Estimates from a network trained on simulations (not calculations)

ML-DD-RSH-CAM run on Mg2GeSiP4 in I-4, tetragonal, v_P defect (remark: further charges may be stable) finished: ε(0/+) − Ev = 1.14 eV
ML-DFT-HSE06 run on GaNi2RbO6 in C2/m, monoclinic, O_i defect (remark: further charges may be stable) finished: ε(0/+) − Ev = 1.16 eV
ML-r2SCAN+rVV10 with HSE06 band edges run on LiCsO in I4/mmm, tetragonal, Cu_Li defect (remark: further charges may be stable) finished: ε(0/+) − Ev = 1.30 eV
ML-r2SCAN with HSE06 band edges run on HfInZnN3 in R-3m, rhombohedral, v_In defect (remark: further charges may be stable) finished: ε(0/+) − Ev = 0.79 eV
ML-DFT-HSE06 run on PdS (palladium sulfide) in P4_2/m, tetragonal, Br_S defect (remark: further charges may be stable) finished: ε(0/+) − Ev = 0.81 eV
ML-r2SCAN with HSE06 band edges run on Be2SO6H2 in C2/c, monoclinic, N_O defect (remark: further charges may be stable) finished: ε(0/+) − Ev = 1.44 eV
ML-r2SCAN+rVV10 with HSE06 band edges run on ZrMo2O8 (zirconium molybdate) in C2/m, monoclinic, Nb_Zr defect (remark: further charges may be stable) finished: ε(0/+) − Ev = 3.50 eV
ML-DFT-HSE06 run on Li4GeO4 (lithium orthogermanate) in Cmcm, orthorhombic, Sb_Ge defect (remark: further charges may be stable) finished: ε(0/+) − Ev = 3.90 eV
ML-r2SCAN with HSE06 band edges run on Sr2Si (distrontium silicide) in Pnma, orthorhombic, N_Si defect (remark: further charges may be stable) finished: ε(0/+) − Ev = 0.59 eV
ML-DFT-HSE06 run on BiB3O6 (bismuth triborate) in P2_1/c, monoclinic, N_O defect (remark: further charges may be stable) finished: ε(0/+) − Ev = 0.94 eV
ML-r2SCAN+rVV10 with HSE06 band edges run on stannite SnCdCu2Te4, vanadium on the Cu site (remark: further charges may be stable) finished: ε(0/+) − Ev = 0.63 eV
ML-DFT-HSE06 run on BeHgS2 in Pna2_1, orthorhombic, Y_Hg defect (remark: further charges may be stable) finished: ε(0/+) − Ev = 2.50 eV